Surrogate-model predictions

Task: estimate the ML-estimated HSE06 result for a Mg atom occupying a Si site next to a Cr_i interstitial in quartz (SiO2) (P3221) (remark: shallow levels aren't counted).
Answer: +2/+1 charge-state transition energy above the VBM 0.65 eV

Q: What does surrogate HSE06 give for Fe on In's site next to interstitial C in CuAu-I ordered InGaAs2 (P-4m2) (an ordered alloy) (remark: shallow levels aren't counted)?
A: The (0/-1) level measured from the valence band maximum is 0.58 eV.

Task: estimate the ML-predicted HSE06 result for the nearest-neighbour pair of substitutional Ag on the Si site and a single Mg atom replacing Si in 4H-SiC (remark: shallow levels aren't counted).
Answer: +1/0 level, VBM-referenced 0.24 eV

Task: estimate the ML-predicted HSE06 result for the first-neighbour pair formed by substitutional Ta on the Hf site and As at a site normally held by Hf in m-HfO2 (remark: shallow levels aren't counted).
Answer: location of ε(0/-2) above the valence band edge 4.6 eV

Task: estimate the ML-estimated HSE06 result for an extra Cr atom between lattice sites as a nearest neighbour of one Mg atom in place of a host C atom in C (Fd-3m) (remark: shallow levels aren't counted).
Answer: transition level above valence band (+2/+1) 0.76 eV

Q: What does ML-estimated HSE06 give for the B_Zr-V_Zr pair in monoclinic ZrO2 (remark: shallow levels aren't counted)?
A: The transition level above valence band (-3/-5) is 2.27 eV.

Task: estimate the estimated HSE06 result for the F_O-Sr_Al complex in alpha-Al2O3 (R-3c) (remark: shallow levels aren't counted).
Answer: +1/0 level relative to the VBM 0.78 eV

Q: What does ML-predicted HSE06 give for a complex of an In_Ce substitution and a magnesium atom occupying a cerium site in ceria (CeO2) (Fm-3m) (remark: shallow levels aren't counted)?
A: The energy of the -1/-3 transition above the valence band top is 1.39 eV.

Q: What does ML-predicted HSE06 give for the first-neighbour pair formed by one Si atom in place of a host O atom and B occupying one Al site in rhombohedral perovskite LaAlO3 (remark: shallow levels aren't counted)?
A: The ε(+4/+2) − E_V is 2.61 eV.

Q: What does ML-estimated HSE06 give for substitutional C on the O site and an extra O atom between lattice sites side by side in cubic Y2O3 (Ia-3) (remark: shallow levels aren't counted)?
A: The location of ε(-2/-4) above the valence band edge is 4.56 eV.

Task: estimate the surrogate HSE06 result for C substituting for Ga paired with a Nb atom occupying a Ga site in zinc-blende GaP (remark: shallow levels aren't counted).
Answer: ε(0/-1) − E_V 1.68 eV

Q: What does surrogate HSE06 give for the Li_Ga-Ni_Ga complex in monoclinic Ga2O3 (remark: shallow levels aren't counted)?
A: The thermodynamic charge transition level (+1/0) from the valence band is 1.07 eV.

Task: estimate the ML-predicted HSE06 result for the Hf_B-V_B complex in zinc-blende BAs (remark: shallow levels aren't counted).
Answer: -1/-2 charge-state transition energy above the VBM 1.21 eV

Task: estimate the surrogate HSE06 result for a C_Al substitution next to Nb substituting for Al in wurtzite AlN (remark: shallow levels aren't counted).
Answer: E(0/-1) − E_VBM 4.02 eV

Q: What does estimated HSE06 give for a complex of a substitutional Te atom and a substitutional vanadium atom in diamond cubic Si (remark: shallow levels aren't counted)?
A: The (+/0) thermodynamic transition level above the valence band edge is 1.08 eV.

Task: estimate the ML-predicted HSE06 result for a nearest-neighbor pair of substitutional lithium on the indium sublattice and an Al_In substitution in bixbyite In2O3 (remark: shallow levels aren't counted).
Answer: ε(0/-1) − E_V 1.1 eV

Task: estimate the ML-predicted HSE06 result for the Fe_Be-Ni_i pair in wurtzite BeO (P63mc) (remark: shallow levels aren't counted).
Answer: transition level for -2/-4 relative to the VBM 9.2 eV

Q: What does ML-predicted HSE06 give for a complex of Re replacing a La atom and Ti at a La site in hexagonal La2O3 (remark: shallow levels aren't counted)?
A: The transition level for +3/+2 relative to the VBM is 3.17 eV.

Q: What does ML-HSE06 give for a complex of niobium substituting for silicon and rhenium at a silicon site in HfSiO4 (I41/amd) (remark: shallow levels aren't counted)?
A: The thermodynamic +3/+2 level above the valence band is 2.42 eV.

Task: estimate the ML-HSE06 result for Si occupying one Mo site and a single S vacancy side by side in 2H-MoS2 (P63/mmc) (remark: shallow levels aren't counted).
Answer: -1/-2 level relative to the VBM 1 eV

Q: What does surrogate HSE06 give for the W_S substitutional defect and a single W vacancy on neighbouring sites in bulk 2H-WS2 (remark: shallow levels aren't counted)?
A: The position of the 0/-1 level above the VBM is 0.28 eV.

Q: What does ML-HSE06 give for the C_Ca-La_Ca pair in fluorite CaF2 (remark: shallow levels aren't counted)?
A: The thermodynamic -1/-2 level above the valence band is 7.55 eV.

Q: What does ML-predicted HSE06 give for a lithium interstitial beside an In_Mg substitution in rock-salt MgO (remark: shallow levels aren't counted)?
A: The +1/0 level, VBM-referenced is 6.14 eV.

Task: estimate the surrogate HSE06 result for Cl on N's site next to Na on B's site in cubic BN (remark: shallow levels aren't counted).
Answer: E(+2/+1) − E_VBM 0.39 eV